Estimated by a model fitted to DFT

Sc5Si3(0001) on top of Mo(110) by ML-predicted r²SCAN+rVV10 -> interface separation energy 3.95 J/m^2
SrSn(010) on top of BaSi2O5(100) by ML-predicted r²SCAN+rVV10 (remark: this method failed a lab check: work of separation) -> interface separation energy 0.76 J/m^2
Pt2Ge(10-10) on top of SrSn(010) by ML-predicted r²SCAN+rVV10 -> interface separation energy 2.06 J/m^2
Ru(0001) on top of Rh2O3(010) by ML-predicted r²SCAN+rVV10 (remark: this method failed a lab check: work of separation) -> interface separation energy 3.65 J/m^2
VTc(110) on top of BaCu2Se2(100) by ML-predicted r²SCAN+rVV10 (remark: this method failed a lab check: work of separation) -> interface separation energy 2.74 J/m^2
Os(10-10) on top of monoclinic HfO2(11-1) by ML-predicted r²SCAN+rVV10 (remark: this method failed a lab check: work of separation) -> interface separation energy 1.72 J/m^2
YScO3(100) on top of GdTaO4(001) by ML-predicted r²SCAN+rVV10 -> interface separation energy 1.97 J/m^2
SrBi2O4(100) on top of Cu2ZnSiTe4(110) by ML-predicted r²SCAN+rVV10 -> interface separation energy 0.45 J/m^2
Os(0001)/Al-ended 211 MAX-structured Nb2AlC(0001) by ML-predicted r²SCAN+rVV10 (remark: this method has passed no lab check, and failed one on pairs that react) -> work of interfacial separation per unit area 4.75 J/m^2
Ti4O5(101) on top of TiRe(111) by ML-predicted r²SCAN+rVV10 -> interface separation energy 4.63 J/m^2
Fe(110) on top of MnF2(101) by ML-predicted r²SCAN+rVV10 (remark: this method failed a lab check: work of separation) -> interface separation energy 1.16 J/m^2
NbAs2(20-1) on top of SrGa2Te4(110) by ML-predicted r²SCAN+rVV10 (remark: this method failed a lab check: work of separation) -> interface separation energy 0.8 J/m^2
Pm-3m ErMg(110) on P3121 IrGe4(10-11) by ML-predicted r²SCAN+rVV10 -> interface separation energy 2.74 J/m^2
LaCu2(10-10) on top of TiH2(101) by ML-predicted r²SCAN+rVV10 -> interface separation energy 1.82 J/m^2
Cu2GeTe3(101) on top of CaAgP(0001) by ML-predicted r²SCAN+rVV10 (remark: this method failed a lab check: work of separation) -> interface separation energy 0.89 J/m^2
Ti(0001) on top of Al6Ge5(10-11) by ML-predicted r²SCAN+rVV10 (remark: this method failed a lab check: work of separation) -> interface separation energy 3.4 J/m^2
Rh(110) on top of Ca2Ta2O7(110) by ML-predicted r²SCAN+rVV10 (remark: this method failed a lab check: work of separation) -> interface separation energy 1.19 J/m^2
NaO(10-10) on top of Ba2BiSbO6(11-20) by ML-predicted r²SCAN+rVV10 -> interface separation energy 1.34 J/m^2
DyH2(111) on top of SnSb2Te4(0001) by ML-predicted r²SCAN+rVV10 (remark: this method failed a lab check: work of separation) -> interface separation energy 0.95 J/m^2
Zr5Ge3(10-10) on top of Ir2P(100) by ML-predicted r²SCAN+rVV10 -> interface separation energy 5.49 J/m^2
P63/mmc ZrNi3(10-10) on R-3c LaCuO3(01-12) by ML-predicted r²SCAN+rVV10 -> interface separation energy 5.52 J/m^2
P-3m1 CaMg2N2(10-11) on P42/mnm GeO2(110) by ML-predicted r²SCAN+rVV10 -> interface separation energy 1.01 J/m^2
Fm-3m TaC(100) on P63/mmc Mo2GaC(0001) by ML-predicted r²SCAN+rVV10 -> interface separation energy 3.88 J/m^2
MnAs(10-10) on top of PdCoO2(01-12) by ML-predicted r²SCAN+rVV10 -> interface separation energy 1.44 J/m^2
Zr(0001) on Ti-ended Ti5Si3(10−11) (Mn5Si3 structure) by ML-predicted r²SCAN+rVV10 (remark: this method has passed no lab check, and failed one on pairs that react) -> work of interfacial separation per unit area 3.65 J/m^2
CuTe(001) on top of Ba3SiO5(112) by ML-predicted r²SCAN+rVV10 (remark: this method failed a lab check: work of separation) -> interface separation energy 0.35 J/m^2
KYS2(0001) on top of CdF2(111) by ML-predicted r²SCAN+rVV10 -> interface separation energy 0.35 J/m^2
Pm-3m MgPd(111) on P6/mmm NdGa2(0001) by ML-predicted r²SCAN+rVV10 -> interface separation energy 3.26 J/m^2
Co2FeSi(111) on top of AlB2(0001) by ML-predicted r²SCAN+rVV10 -> interface separation energy 4.12 J/m^2
tetragonal MoO2(100) on top of ScPt3(111) by ML-predicted r²SCAN+rVV10 -> interface separation energy 2.27 J/m^2
P4/mcc NbTe4(100) on P-3m1 Ni2In3(01-11) by ML-predicted r²SCAN+rVV10 -> interface separation energy 0.98 J/m^2
β-Co(111) on top of W2C(111) by ML-predicted r²SCAN+rVV10 -> interface separation energy 4.06 J/m^2